Ti10Ge15Cl8O5F12 (F-43m) was studied in ML-r²SCAN, where its interband ε2 (1.25 eV) equals 4.64.